Estimates for ideal, clean interfaces

Q: What does ML-estimated r2SCAN+rVV10 give for hexagonal Nb₂GaC(0001) on top of trigonal SiO₂(10-10) (remark: this method failed a lab check: work of separation)?
A: The ideal work of separation is 3.47 J m-2.

Q: What does ML-estimated r2SCAN+rVV10 give for P4/mmm CuAu(110) on P21/m MoTe2(001)?
A: The ideal work of separation is 1.06 J m-2.

Task: estimate the ML-estimated r2SCAN+rVV10 result for tetragonal RbAlF₄(100) on top of 4H SiC(0001)A.
Answer: ideal work of separation 1.38 J m-2

Q: What does ML-estimated r2SCAN+rVV10 give for CuAu-type NbIr(100) on top of anti-ThCr2Si2-type Gd₂BiO₂(101)?
A: The ideal work of separation is 2.67 J m-2.

Task: estimate the ML-estimated r2SCAN+rVV10 result for P63/mmc Co(10-10) on Fm-3m Ir(100).
Answer: ideal work of separation 4.73 J m-2

Q: What does ML-estimated r2SCAN+rVV10 give for Pm-3m ErMg(100) on Amm2 SrNb6O16(010) (remark: this method failed a lab check: work of separation)?
A: The ideal work of separation is 4.21 J m-2.

Q: What does ML-estimated r2SCAN+rVV10 give for fcc Cu(100) on top of hexagonal ZrNi₃(0001)?
A: The ideal work of separation is 3.66 J m-2.

Q: What does ML-estimated r2SCAN+rVV10 give for 1T-PtTe₂(0001) on top of cuprite Cu₂O(111) (remark: this method failed a lab check: work of separation)?
A: The ideal work of separation is 0.89 J m-2.

Q: What does ML-estimated r2SCAN+rVV10 give for body-centered cubic W(111) on top of orthorhombic GeSe(001) (remark: this method failed a lab check: work of separation)?
A: The ideal work of separation is 2.63 J m-2.

Q: What does ML-estimated r2SCAN+rVV10 give for P6/mmm HfB2(10-11) on Fd-3m TiW(100) [bcc (100)]?
A: The ideal work of separation is 4.25 J m-2.

Task: estimate the ML-estimated r2SCAN+rVV10 result for rhombohedral TlErS₂(0001) on top of tetragonal AgAlSe₂(101).
Answer: ideal work of separation 0.25 J m-2

Task: estimate the ML-estimated r2SCAN+rVV10 result for hexagonal YSi₂(11-20) on top of orthorhombic Ru₂Si(100).
Answer: ideal work of separation 4.67 J m-2

Q: What does ML-estimated r2SCAN+rVV10 give for tetragonal TiAl₃(101) on top of tetragonal FePd(001)?
A: The ideal work of separation is 4.36 J m-2.

Task: estimate the ML-estimated r2SCAN+rVV10 result for R-3c LaAlO3(11-20) on Fm-3m NaCl(110).
Answer: ideal work of separation 0.76 J m-2

Q: What does ML-estimated r2SCAN+rVV10 give for cubic AlAs(110) on top of orthorhombic Au₂O₃(110)?
A: The ideal work of separation is 3.8 J m-2.

Task: estimate the ML-estimated r2SCAN+rVV10 result for orthorhombic CaAg(010) on top of rhombohedral NaYS₂(0001) (remark: this method failed a lab check: work of separation).
Answer: ideal work of separation 0.6 J m-2